# Surrogate-model predictions (not calculations)

When Pt2LaCaP2 (P2/c, #13) is calculated with ML-r2SCAN meta-GGA, the E_f is -1.40 eV atom⁻¹.
We ran ML-r2SCAN meta-GGA on the (201) CuDyPbSe3 surface (Pnma, #62) (remark: 4f levels left out) and found that its ionization energy is 4.73 eV.
We ran an ML model of a learned potential on silicon-arsenic-antimony-selenium-sulfur glass (3 at.% Si, 29 at.% As, 6 at.% Sb, 9 at.% Se and 53 at.% S) and found that its density ρ is 3.18 g/cm^3.
We ran ML-r2SCAN+rVV10 with HSE06 band edges on Pmc21 AlInN2(010) [wurtzite (10-10)] on Fm-3m AgCl(110) and found that its VBM of AlInN2 relative to AgCl is -0.04 eV.
When a neutral Mn vacancy in Cd3MnO4 (Pmn21) (Mn-rich) is calculated with ML-r2SCAN+U, the defect formation enthalpy ΔHf is 5.48 eV.
When the (013) Zr5NiPb24O36 surface (P2, #3) is calculated with ML-r2SCAN meta-GGA, the γ_surf is 0.47 J/m^2.
When the (100) MoO3 surface (C2, #5) is calculated with ML-r2SCAN meta-GGA, the γ_surf is 0.36 J/m^2.
We ran ML-r2SCAN meta-GGA on Li3OF (Pm-3m, #221) (temp. 300 K) and found that its κ_lat without phonon-isotope scattering is 9.0 W m⁻¹ K⁻¹.